Surrogate-model predictions

SrTl(110) [Pm-3m] deposited on PtTe(0001) [R-3m] by ML-predicted r²SCAN+rVV10 => interfacial work of separation 1.17 J/m²